Estimated by a model fitted to DFT

I-4 Zr3Te(110) on Cmcm Pd3Te2(010) by estimated r2SCAN+rVV10 => work of separation per unit area 3.75 J m⁻²
LiPd(10-10) [P-6m2]/KCuO<sub>2</sub>(110) [Cmcm] stack by estimated r2SCAN+rVV10 (remark: this method failed a lab check: work of separation) => work of separation per unit area 1.28 J m⁻²
Fm-3m Th(111) on Pm-3m Ti3AlC(100) by estimated r2SCAN+rVV10 => work of separation per unit area 2.77 J m⁻²
OsAl<sub>2</sub>(101) [I4/mmm]/ZrMo<sub>2</sub>O<sub>8</sub>(11-1) [C2/c] stack by estimated r2SCAN+rVV10 => work of separation per unit area 1.9 J m⁻²
Mo<sub>3</sub>Ga(110) [Pm-3n]/Rb<sub>2</sub>Te(110) [Fm-3m] stack by estimated r2SCAN+rVV10 (remark: this method failed a lab check: work of separation) => work of separation per unit area 1.03 J m⁻²
AuZn(100) [Pm-3m]/TaMoN(001) [P4/nmm] stack by estimated r2SCAN+rVV10 => work of separation per unit area 2.14 J m⁻²
C2/c Cu6Sn5(110) on Fm-3m Ni(111) by estimated r2SCAN+rVV10 => work of separation per unit area 2.95 J m⁻²
Ti<sub>3</sub>AlC(100) [Pm-3m]/HfTe<sub>2</sub>(0001) [P-3m1] stack by estimated r2SCAN+rVV10 => work of separation per unit area 1 J m⁻²